The (010) surface of LiInSe2 (Pna21) was studied in ML-r2SCAN meta-GGA, where its surface energy equals 0.41 J/m2.
monoclinic C$_4$H$_{18}$ZnAg$_2$O$_8$ (C2/c) was studied in ML-r²SCAN+rVV10, where its bulk modulus equals 21.4 GPa.
The (101) surface of PbSr2Se4 (Pnma) was studied in ML-r2SCAN meta-GGA, where its surface energy equals 0.38 J/m2.
Within ML-r²SCAN+rVV10, Pd(111) on SiC(110) (zinc blende structure) (remark: this method failed a lab check) is found to have a work of separation of 3.75 J/m².
monoclinic AgAl2S4SnTe (Pm) was studied in ML-r2SCAN meta-GGA, where its bulk modulus equals 32.1 GPa.
Within ML-r²SCAN+rVV10, monolayer MoS2 on Sb(01-12) is found to have a unrelaxed work of separation of 0.36 J/m².
The (010) surface of monoclinic Ca$_4$SiTe$_2$ (Cc) was studied in ML-r2SCAN meta-GGA, where its surface energy equals 0.60 J/m2.
Within ML-r2SCAN meta-GGA, Ni3Cd5O8 (Pmn21) (temperature: 300) is found to have a mean lattice thermal conductivity with one isotope of each element at 300 K by the Boltzmann equation in r2SCAN of 5.7 W/(m K).
Within ML-r²SCAN+rVV10 with HSE06 band edges, the interface between Cr(110) and Sn-terminated orthorhombic perovskite-type CaSnO$_3$(010) is found to have an electron barrier of 0.63 eV.
Within ML-r²SCAN+rVV10, MgS(100) [Fm$\bar{3}$m]/RbSmSe$_2$(10$\bar{1}$4) [R$\bar{3}$m], fit 2 (remark: this method failed a lab check) is found to have a work of separation of 0.47 J/m².
The (001) surface of tetragonal KIn$_5$Te$_8$ (I$\bar{4}$m2) was studied in ML-r²SCAN+rVV10, where its surface energy equals 0.27 J/m2.
Within ML-HSE06+SOC, In0.5625Ga0.4375As/MgS0.8125Te0.1875 on In0.375Ga0.625As(001) (remark: this method failed a lab check) is found to have a hole barrier from the first layer into the second of 1.45 eV.
Within ML-r²SCAN with HSE06 band edges, a Li atom occupying a Mg lattice site in tetragonal K$_2$MgH$_4$ (I4/mmm) (remark: further charges may be stable) is found to have a transition level above valence band (0/-1) of 1.54 eV.
Within an ML model of a dielectric-dependent hybrid+SOC, a β-(In$_{0.125}$Ga$_{0.875}$)$_2$O$_3$/β-Al$_{0.5}$In$_{0.5}$GaO$_3$ heterostructure on a ($\bar{2}$01) β-Ga$_2$O$_3$ substrate (remark: this method failed a lab check) is found to have an electron barrier from the first layer into the second of 0.14 eV.
Within ML-r2SCAN meta-GGA, the (0001) surface of SrHf(BO3)2 (R-3) is found to have an ionization energy of 4.59 eV.
Within ML-r²SCAN+U, monoclinic Ca$_6$Ni$_5$Se$_{15}$ (P2$_1$) (absolute temperature 300 K) is found to have an isotopically pure lattice thermal conductivity of 0.83 W/(m K).
Within ML-r²SCAN+rVV10 with HSE06 band edges, the interface between Re(0001) and fluorite-type ThO$_2$(110) is found to have an electron barrier of 2.77 eV.
Within ML-r²SCAN+D3, amorphous Sb13Te51Se36 (remark: a learned potential made the glass) is found to have a formation energy of 0.03 eV/atom.
triclinic ZnInGaTeS$_3$ (P1) was studied in ML-r²SCAN and r²SCAN+rVV10, where its electronic permittivity equals 6.34.
A neutral Na vacancy in trigonal NaZr$_8$NbC$_8$Sb$_2$ (P3m1) (in the sodium-rich limit) was studied in ML-r2SCAN meta-GGA, where its formation energy equals 0.28 eV.
Within ML-r2SCAN meta-GGA, amorphous Fe$_{45}$Ni$_{26}$Co$_{19}$P$_{10}$ alloy (remark: a learned potential made the glass) is found to have a density of 7.92 g/cm³.
La in Ru at 400 K was studied in ML-r2SCAN meta-GGA, where its free energy of segregation to grain boundaries equals -1.63 eV.
the W(Pt) alloy at 600 K was studied in ML-r2SCAN meta-GGA, where its free energy of segregation to grain boundaries equals -1.75 eV.
Within ML-r2SCAN meta-GGA, PtNi6Rh (I4/mmm) is found to have a shear modulus of 99 GPa.